compound  space group  case  method  remark  result
Ba3P2Se8  P21/c  Zr dopant on a Ba site, in the growth that favours it most  ML-r2SCAN+rVV10 with HSE06 band edges  further charges may be stable  E_form (EF at midgap) 2.52 eV
Mg4Nb2O9  P-3c1  interstitial H  an ML model of the study of a defect (r2SCAN, against HSE06's band edges)  further charges may be stable  mid-gap defect formation energy in the most favourable chemical-potential limit 0.54 eV
Ra2LaYSe5  Cmc21  Ra vacancy, in the growth that favours it most  ML-r2SCAN+rVV10 with HSE06 band edges  further charges may be stable  E_form (EF at midgap) 1.26 eV
BaB2Se4  Cccm  K dopant on a Ba site, in the growth that favours it most  ML-r2SCAN+rVV10 with HSE06 band edges  further charges may be stable  E_form (EF at midgap) -0.07 eV
Mg3Be4Te7  C2  Li on Be's site  an ML model of the study of a defect (r2SCAN, against HSE06's band edges, with one trapped carrier's self-interaction removed)  further charges may be stable  mid-gap defect formation energy in the most favourable chemical-potential limit -0.15 eV
bismuth sesquioxide  Pccn  Sn dopant on a Bi site, in the growth that favours it most  ML-r2SCAN with HSE06 band edges  further charges may be stable  E_form (EF at midgap) 1.48 eV
ZrTe2O8  P213  Ni dopant on a Zr site  an ML model of the study of a defect (r2SCAN, against HSE06's band edges)  further charges may be stable  mid-gap defect formation energy in the most favourable chemical-potential limit 2.55 eV
Sr6Y2Ga4O15  C2  La dopant on an Y site, in the growth that favours it most  ML-r2SCAN with HSE06 band edges  further charges may be stable  E_form (EF at midgap) 0.33 eV
B2SeS2  I41md  Zn dopant on a S site, in the growth that favours it most  ML-r2SCAN+rVV10 with HSE06 band edges  further charges may be stable  E_form (EF at midgap) 3.68 eV
IrOsSbTeSeS  P21  Ni dopant on a Se site  an ML model of the study of a defect (r2SCAN, against HSE06's band edges)  further charges may be stable  mid-gap defect formation energy in the most favourable chemical-potential limit 2.31 eV
TiMo2Sb3Te4  Fmm2  Mo vacancy, in the growth that favours it most  ML-r2SCAN+rVV10 with HSE06 band edges  further charges may be stable  E_form (EF at midgap) 2.08 eV
Ba6SnNb4O18  R-3m  S dopant on an O site, in the growth that favours it most  ML-r2SCAN with HSE06 band edges  further charges may be stable  E_form (EF at midgap) 1.99 eV
K3RuO3  P42/mnm  interstitial H, in the growth that favours it most  ML-r2SCAN with HSE06 band edges  further charges may be stable  E_form (EF at midgap) 1.14 eV
CdGaPSe  R3m  Ga-on-Cd antisite, in the growth that favours it most  ML-r2SCAN with HSE06 band edges  further charges may be stable  E_form (EF at midgap) -0.16 eV
La2MnTiS6  P21/c  Ni interstitial defect  an ML model of the study of a defect (r2SCAN+rVV10, against HSE06's band edges)  further charges may be stable  mid-gap defect formation energy in the most favourable chemical-potential limit 0.69 eV
NbRuSb  F-43m  C dopant on a Sb site, in the growth that favours it most  ML-r2SCAN with HSE06 band edges  further charges may be stable  E_form (EF at midgap) 5.67 eV